Surrogate-model predictions

{"compound": "Pm-3m AuZn(100) on Cc Ga2S3(010)", "method": "ML-r2SCAN+rVV10", "remark": "this method failed a lab check: work of separation", "work of separation W_sep [J/m²]": 1.02}
{"compound": "R-3 CrBr3(0001) on P63mc AlN(0001)A", "method": "ML-r2SCAN+rVV10", "work of separation W_sep [J/m²]": 0.35}
{"compound": "Nb (110)/Mo (110) interface", "method": "ML-r2SCAN+rVV10", "work of separation W_sep [J/m²]": 5.18}
{"compound": "I-4 Cu2ZnGeTe4(001) on P4/nmm CaHCl(001)", "method": "ML-r2SCAN+rVV10", "work of separation W_sep [J/m²]": 0.25}
{"compound": "LiCl (100)/tetragonal PbTiO3 (100) interface", "method": "ML-r2SCAN+rVV10", "work of separation W_sep [J/m²]": 0.64}
{"compound": "TaIrTe4 (001)/LaGa2 (10-11) interface", "method": "ML-r2SCAN+rVV10", "work of separation W_sep [J/m²]": 0.78}
{"compound": "PtTe (0001)/RbHoS2 (11-20) interface", "method": "ML-r2SCAN+rVV10", "remark": "this method failed a lab check: work of separation", "work of separation W_sep [J/m²]": 0.41}
{"compound": "Fm-3m KCl(100) on Fm-3m CaO(100)", "method": "ML-r2SCAN+rVV10", "work of separation W_sep [J/m²]": 0.31}
{"compound": "P63/mmc Ru(10-10) on I4/mmm SnF4(001)", "method": "ML-r2SCAN+rVV10", "remark": "this method failed a lab check: work of separation", "work of separation W_sep [J/m²]": 0.72}
{"compound": "K (100)/Bi2Se3 (0001) interface", "method": "ML-r2SCAN+rVV10", "remark": "this method failed a lab check: work of separation", "work of separation W_sep [J/m²]": 0.79}
{"compound": "TaAs (103)/PtSb (10-10) interface", "method": "ML-r2SCAN+rVV10", "work of separation W_sep [J/m²]": 0.97}
{"compound": "Pt2Si3 (0001)/MoB2 (10-11) interface", "method": "ML-r2SCAN+rVV10", "work of separation W_sep [J/m²]": 3.7}
{"compound": "Mg(0001) on WB(110) (α-MoB structure)", "method": "ML-r2SCAN+rVV10", "remark": "this method has passed no lab check, and failed one on pairs that react", "work of separation W_sep [J/m²]": 2.45}
{"compound": "PtSi (100)/HfSi (001) interface", "method": "ML-r2SCAN+rVV10", "work of separation W_sep [J/m²]": 2.81}
{"compound": "TaS3 (10-2)/Pt2Si (101) interface", "method": "ML-r2SCAN+rVV10", "work of separation W_sep [J/m²]": 0.76}
{"compound": "Pa-3 CuS2(110) on Cmcm TaB(010)", "method": "ML-r2SCAN+rVV10", "work of separation W_sep [J/m²]": 4.43}
{"compound": "I41/a CaZnF4(001) on Pca21 ZrO2(100)", "method": "ML-r2SCAN+rVV10", "work of separation W_sep [J/m²]": 2.15}
{"compound": "NdHg (111)/ZrSi (010) interface", "method": "ML-r2SCAN+rVV10", "work of separation W_sep [J/m²]": 2.05}
{"compound": "VH2 (111)/monoclinic HfZrO4 (102) [ferroelectric hafnia (210)] interface", "method": "ML-r2SCAN+rVV10", "remark": "this method failed a lab check: work of separation", "work of separation W_sep [J/m²]": 1.12}
{"compound": "Fe (100)/AuZn (100) interface", "method": "ML-r2SCAN+rVV10", "work of separation W_sep [J/m²]": 3.55}
{"compound": "Be (10-11)/BPO4 (100) interface", "method": "ML-r2SCAN+rVV10", "remark": "this method failed a lab check: work of separation", "work of separation W_sep [J/m²]": 0.45}
{"compound": "Cu2ZnSnS4 (001)/Na2S5 (001) interface", "method": "ML-r2SCAN+rVV10", "work of separation W_sep [J/m²]": 0.67}
{"compound": "P-3m1 SrZn2P2(10-11) on P42/mnm SnO2(100)", "method": "ML-r2SCAN+rVV10", "work of separation W_sep [J/m²]": 0.95}
{"compound": "ZrTe (10-11)/MgH2 (110) interface", "method": "ML-r2SCAN+rVV10", "remark": "this method failed a lab check: work of separation", "work of separation W_sep [J/m²]": 1.46}
{"compound": "WC (10-11)/Y4C5 (010) interface", "method": "ML-r2SCAN+rVV10", "work of separation W_sep [J/m²]": 4.59}
{"compound": "TiB2 (0001)/VIr3 (110) interface", "method": "ML-r2SCAN+rVV10", "work of separation W_sep [J/m²]": 6.62}
{"compound": "TiGe2 (010)/Cr2AlC (0001) interface", "method": "ML-r2SCAN+rVV10", "work of separation W_sep [J/m²]": 4.24}
{"compound": "B13C2 (01-12)/TiSb2 (101) interface", "method": "ML-r2SCAN+rVV10", "work of separation W_sep [J/m²]": 2.53}
{"compound": "MoSe2 (0001)/RbTbS2 (10-14) interface", "method": "ML-r2SCAN+rVV10", "work of separation W_sep [J/m²]": 0.27}
{"compound": "HfGe2 (010)/YGe (111) interface", "method": "ML-r2SCAN+rVV10", "work of separation W_sep [J/m²]": 2.06}
{"compound": "Zr3AlN (021)/ZnCl2 (010) interface", "method": "ML-r2SCAN+rVV10", "remark": "this method failed a lab check: work of separation", "work of separation W_sep [J/m²]": 1.97}
{"compound": "P21/m ZrSe3(001) on Fm-3m CaF2(110)", "method": "ML-r2SCAN+rVV10", "work of separation W_sep [J/m²]": 0.32}